{"compound": "rhombohedral Zn5Te4S", "space_group": "R3m", "method": "ML-r2SCAN+rVV10 shifted to the HSE06 gap", "absorption threshold for vertical transitions at α = 10 μm⁻¹ [eV]": 3.4}
{"compound": "triclinic BiIn5Se", "space_group": "P1", "method": "ML-DFT-r2SCAN", "S-wave velocity VS [km/s]": 1.2}
{"compound": "Y2Mg5Zn3Cr5Ir5", "space_group": "Pnma", "method": "ML-DFT-r2SCAN", "visible transmittance T_vis at a film thickness of 10 nm [%]": 22}
{"compound": "cubic GaCu3", "space_group": "Fm-3m", "method": "ML-DFT-r2SCAN", "R at the reflectance dip [%]": 26}
{"compound": "Li2MoO3(TeO3)", "space_group": "P21/c", "method": "ML-DFT-r2SCAN", "average volume per atom [Å^3/atom]": 12}
{"compound": "cubic CuRhP", "space_group": "F-43m", "method": "ML-DFT-r2SCAN", "interband ε2 at 3 eV": 8}
{"compound": "monoclinic YGaSe3", "space_group": "C2/m", "method": "ML-r2SCAN+rVV10", "magnetization M [μ_B/atom]": 0.00}
{"compound": "tetragonal V2La2Sb", "space_group": "P4/mbm", "method": "ML-DFT-r2SCAN", "interband ε2 at 0.75 eV": 34}
{"compound": "orthorhombic In2IrCe", "space_group": "Cmcm", "method": "ML-DFT-r2SCAN", "interband ε2 at 1.5 eV": 23}
{"compound": "tetragonal Sr3InGa9TeAu4", "space_group": "P4/mmm", "method": "ML-DFT-r2SCAN", "mass per unit volume [g/cc]": 7.9}
{"compound": "orthorhombic Sc7Mg4YSe16", "space_group": "Pnma", "method": "ML-r2SCAN shifted to the HSE06 gap", "ideal solar cell efficiency for a 0.5 μm thick absorber with direct absorption only [%]": 9}
{"compound": "trigonal MoHf2Sb", "space_group": "P31m", "method": "ML-DFT-r2SCAN", "interband ε2 at 3 eV": 20}
{"compound": "tetragonal NbTiLaSr3", "space_group": "P4/mmm", "method": "ML-DFT-r2SCAN", "interband ε2 at 1.25 eV": 25}
{"compound": "Ba2H2ICl", "space_group": "P4mm", "method": "ML-r2SCAN with spin–orbit coupling", "valence-band spin-splitting coefficient α [eV Å]": 0.122}
{"compound": "Ba2NiC6O6N6", "space_group": "R-3", "method": "ML-DFT-r2SCAN", "conduction-band polaron mass [m_e]": 12}
{"compound": "orthorhombic CrCd2MgN4", "space_group": "Pmn21", "method": "ML-r2SCAN shifted to the HSE06 gap", "absorption threshold for vertical transitions at α = 1 μm⁻¹ [eV]": 2.4}